# Values estimated by a neural network for materials that may not exist (not first-principles results)

amorphous Nb0.9Zr0.1O2.45 on Si3Ge by ML-r2SCAN with hybrid band edges (remark: a learned potential made the glass; this method failed a lab check) → conduction band discontinuity (Nb0.9Zr0.1O2.45 minus Si3Ge) 0.4 eV
a-Ta0.7Al0.3O2.2/4H-SiC gate stack by ML-r2SCAN with hybrid band edges (remark: a learned potential made the glass; this method failed a lab check) → conduction band discontinuity (Ta0.7Al0.3O2.2 minus 4H-SiC) 0.4 eV
a-Mg0.8Al0.2O1.1/Ge gate stack by ML-r2SCAN with hybrid band edges (remark: a learned potential made the glass; this method failed a lab check) → conduction band discontinuity (Mg0.8Al0.2O1.1 minus Ge) 2.4 eV
a-Sm0.9Ga0.1O1.5/GaN gate stack by ML-r2SCAN with hybrid band edges (remark: a learned potential made the glass; this method failed a lab check; 4f levels left out) → conduction band discontinuity (Sm0.9Ga0.1O1.5 minus GaN) 1.2 eV
a-Al0.6La0.4O1.5/GaAs gate stack by ML-r2SCAN with hybrid band edges (remark: a learned potential made the glass; this method failed a lab check) → conduction band discontinuity (Al0.6La0.4O1.5 minus GaAs) 2.2 eV
a-Ta0.7Tb0.3O2.2/4H-SiC gate stack by ML-r2SCAN with hybrid band edges (remark: a learned potential made the glass; this method failed a lab check; 4f levels left out) → conduction band discontinuity (Ta0.7Tb0.3O2.2 minus 4H-SiC) 0.3 eV
amorphous La0.7Er0.3O1.5 on GaN by ML-r2SCAN with hybrid band edges (remark: a learned potential made the glass; this method failed a lab check; 4f levels left out) → conduction band discontinuity (La0.7Er0.3O1.5 minus GaN) 1.6 eV
a-Mo0.6B0.4O1.8/GaN gate stack by ML-r2SCAN with hybrid band edges (remark: a learned potential made the glass; this method failed a lab check) → conduction band discontinuity (Mo0.6B0.4O1.8 minus GaN) 1.0 eV
a-HfCdO3/GaN gate stack by ML-r2SCAN with hybrid band edges (remark: a learned potential made the glass; this method failed a lab check) → conduction band discontinuity (HfCdO3 minus GaN) 0.0 eV
a-Ti0.8Si0.2O2/WSe2 monolayer gate stack by ML-r2SCAN with hybrid band edges (remark: a learned potential made the glass; this method failed a lab check) → conduction band discontinuity (Ti0.8Si0.2O2 minus WSe2) -0.1 eV
a-DyO1.29N0.14/GaAs gate stack by ML-r2SCAN with hybrid band edges (remark: a learned potential made the glass; this method failed a lab check; 4f levels left out) → conduction band discontinuity (Dy1O1.29N0.14 minus GaAs) 1.6 eV
a-Si0.8P0.2O2.1/WS2 monolayer gate stack by ML-r2SCAN with hybrid band edges (remark: a learned potential made the glass; this method failed a lab check) → conduction band discontinuity (Si0.8P0.2O2.1 minus WS2) 2.7 eV
amorphous BYO3 on 4H-SiC by ML-r2SCAN with hybrid band edges (remark: a learned potential made the glass; this method failed a lab check) → conduction band discontinuity (BYO3 minus 4H-SiC) 1.4 eV
a-Sr0.5Ta0.5O1.07N0.46/InAs gate stack by ML-r2SCAN with hybrid band edges (remark: a learned potential made the glass; this method failed a lab check) → conduction band discontinuity (Sr0.5Ta0.5O1.07N0.46 minus InAs) 2.9 eV
amorphous Y0.8Nb0.2O1.7 on InP by ML-r2SCAN with hybrid band edges (remark: a learned potential made the glass; this method failed a lab check) → conduction band discontinuity (Y0.8Nb0.2O1.7 minus InP) 2.2 eV
a-Ga2Sr2O5/MoS2 monolayer gate stack by ML-r2SCAN with hybrid band edges (remark: a learned potential made the glass; this method failed a lab check) → conduction band discontinuity (Ga2Sr2O5 minus MoS2) 2.6 eV
amorphous Si0.5Sn0.5O1.71N0.19 on 4H-SiC by ML-r2SCAN with hybrid band edges (remark: a learned potential made the glass; this method failed a lab check) → conduction band discontinuity (Si0.5Sn0.5O1.71N0.19 minus 4H-SiC) -0.4 eV
amorphous Tb0.9Nb0.1O1.6 on monolayer WSe2 by ML-r2SCAN with hybrid band edges (remark: a learned potential made the glass; this method failed a lab check; 4f levels left out) → conduction band discontinuity (Tb0.9Nb0.1O1.6 minus WSe2) 2.5 eV
a-Nb0.8Ca0.2O2.2/InAlAs2 gate stack by ML-r2SCAN with hybrid band edges (remark: a learned potential made the glass; this method failed a lab check) → conduction band discontinuity (Nb0.8Ca0.2O2.2 minus InAlAs2) 0.6 eV
a-Zr0.9Mg0.1O1.9/GaN gate stack by ML-r2SCAN with hybrid band edges (remark: a learned potential made the glass; this method failed a lab check) → conduction band discontinuity (Zr0.9Mg0.1O1.9 minus GaN) 1.4 eV
a-Pr0.7La0.3O0.91N0.39/GaN gate stack by ML-r2SCAN with hybrid band edges (remark: a learned potential made the glass; this method failed a lab check; 4f levels left out) → conduction band discontinuity (Pr0.7La0.3O0.91N0.39 minus GaN) 0.5 eV
a-Tm0.8Si0.2O1.6/4H-SiC gate stack by ML-r2SCAN with hybrid band edges (remark: a learned potential made the glass; this method failed a lab check; 4f levels left out) → conduction band discontinuity (Tm0.8Si0.2O1.6 minus 4H-SiC) 0.8 eV
amorphous Al0.8Zn0.2O1.4 on GaAs by ML-r2SCAN with hybrid band edges (remark: a learned potential made the glass; this method failed a lab check) → conduction band discontinuity (Al0.8Zn0.2O1.4 minus GaAs) 1.6 eV
amorphous Nb0.8Ba0.2O2.2 on Ga2AsP by ML-r2SCAN with hybrid band edges (remark: a learned potential made the glass; this method failed a lab check) → conduction band discontinuity (Nb0.8Ba0.2O2.2 minus Ga2AsP) 0.5 eV
a-Al0.5Ca0.5O0.76N0.33/GaN gate stack by ML-r2SCAN with hybrid band edges (remark: a learned potential made the glass; this method failed a lab check) → conduction band discontinuity (Al0.5Ca0.5O0.76N0.33 minus GaN) 1.2 eV
a-Mg0.8Ti0.2O1.2/GaN gate stack by ML-r2SCAN with hybrid band edges (remark: a learned potential made the glass; this method failed a lab check) → conduction band discontinuity (Mg0.8Ti0.2O1.2 minus GaN) 1.3 eV
a-Hf0.6Sc0.4O1.1Se0.47/GaN gate stack by ML-r2SCAN with hybrid band edges (remark: a learned potential made the glass; this method failed a lab check) → conduction band discontinuity (Hf0.6Sc0.4O1.1Se0.47 minus GaN) 1.3 eV
a-Dy0.8In0.2O1.5/4H-SiC gate stack by ML-r2SCAN with hybrid band edges (remark: a learned potential made the glass; this method failed a lab check; 4f levels left out) → conduction band discontinuity (Dy0.8In0.2O1.5 minus 4H-SiC) -0.8 eV
a-Ge0.5Zr0.5O0.6Ca0.6/GaN gate stack by ML-r2SCAN with hybrid band edges (remark: a learned potential made the glass; this method failed a lab check) → conduction band discontinuity (Ge0.5Zr0.5O0.6Ca0.6 minus GaN) 0.8 eV
amorphous Ti0.8Y0.2O1.9 on InGaP2 by ML-r2SCAN with hybrid band edges (remark: a learned potential made the glass; this method failed a lab check) → conduction band discontinuity (Ti0.8Y0.2O1.9 minus InGaP2) 0.8 eV
a-Hf0.8Sc0.2O1.38N0.35/WSe2 monolayer gate stack by ML-r2SCAN with hybrid band edges (remark: a learned potential made the glass; this method failed a lab check) → conduction band discontinuity (Hf0.8Sc0.2O1.38N0.35 minus WSe2) 1.5 eV
amorphous Dy0.7Ge0.3O1.65 on monolayer MoS2 by ML-r2SCAN with hybrid band edges (remark: a learned potential made the glass; this method failed a lab check; 4f levels left out) → conduction band discontinuity (Dy0.7Ge0.3O1.65 minus MoS2) 2.7 eV